Approximate values: calculated results with some random noise added.

This section concerns SnO(001) with a Fe(110) overlayer, whose barrier height Φ$_{Bn}$ in approximate r2SCAN+rVV10 with HSE06 band edges is about -0.66 eV.
This section concerns BaGe on 6H-SiC(0001) (remark: this method failed its lab check), whose barrier height Φ$_{Bn}$ in approximate r2SCAN with HSE06 band edges is about 0.25 eV.
With the approximate r2SCAN+rVV10 with HSE06 band edges functional, the barrier height Φ$_{Bn}$ for TiO$_2$(101) [P4$_2$/mnm] with an orthorhombic Mo$_2$C(010) overlayer (remark: this method failed a lab check: a barrier's change between two metals on one substrate) works out to about 0.28 eV.
Within the approximate r2SCAN with HSE06 band edges approximation, the barrier height Φ$_{Bn}$ for the AuGa$_2$/Si(111) contact (remark: this method failed its lab check) takes the value about 1.15 eV.
Approximate r2SCAN with HSE06 band edges barrier height Φ$_{Bn}$ for the Sc$_3$Si$_5$/CdTe(001) contact (remark: this method failed a lab check: a barrier's change between two contacts on one III–V crystal; this method failed a lab check: a barrier's change between two nitrides or other such compounds on Si or Ge): about 0.13 eV.
